Calculated results with some random noise added

We ran approximate HSE06 on Ti on In's site next to interstitial O in c-In2O3 and found that its energy of the +1/-1 transition above the valence band top is 1.65 eV.